1. C-terminated Ti$_{3}$AlC(111) covered by Cu(111): ML-r2SCAN+rVV10 (remark: this method failed a lab check) contact angle 29 degrees
2. Ti(0001) on VC(110) (rock salt structure): ML-r2SCAN+rVV10 (remark: this method failed a lab check) contact angle 0 degrees
3. Sc-terminated ScB$_{2}$(0001) covered by CuAu(101): ML-r2SCAN+rVV10 (remark: this method failed a lab check) contact angle 0 degrees
4. CoSi(110) covered by V(110): ML-r2SCAN+rVV10 (remark: this method failed a lab check) contact angle 56 degrees
5. Co(0001) on VB(101) (CrB structure): ML-r2SCAN+rVV10 (remark: this method failed a lab check) contact angle 38 degrees
6. Ti-terminated Ti$_{2}$SnC(0001) covered by Au(001): ML-r2SCAN+rVV10 (remark: this method failed a lab check) contact angle 0 degrees
7. CoSi(110) covered by Hf(0001): ML-r2SCAN+rVV10 (remark: this method failed a lab check) contact angle 22 degrees
8. MgAl$_{2}$O$_{4}$(001) covered by Pb(111): ML-r2SCAN+rVV10 (remark: this method failed a lab check) contact angle 98 degrees
9. Si-terminated CoSi(111) covered by Rh(111): ML-r2SCAN+rVV10 (remark: this method failed a lab check) contact angle 50 degrees
10. C49-structured TiSi$_{2}$(010) covered by Ba(110): ML-r2SCAN+rVV10 (remark: this method failed a lab check) contact angle 0 degrees
11. La$_{2}$SiO$_{5}$($\bar{1}$01) covered by Ce(001): ML-r2SCAN+rVV10 (remark: this method failed a lab check) contact angle 93 degrees
12. Zr-terminated ZrB$_{2}$(0001) covered by Cd(0001): ML-r2SCAN+rVV10 (remark: this method failed a lab check) contact angle 0 degrees
13. Cu(111) on CaO(110) (rock salt structure): ML-r2SCAN+rVV10 (remark: this method failed a lab check) contact angle 103 degrees
14. corundum-structured Al$_{2}$O$_{3}$(01$\bar{1}$2) covered by Sr(001): ML-r2SCAN+rVV10 (remark: this method failed a lab check) contact angle 2 degrees
15. CuZn(110) on CuAlO2(01−12) (delafossite structure): ML-r2SCAN+rVV10 (remark: this method failed a lab check) contact angle 114 degrees
16. La$_{2}$O$_{3}$(0001) covered by CuPd(110): ML-r2SCAN+rVV10 (remark: this method failed a lab check) contact angle 112 degrees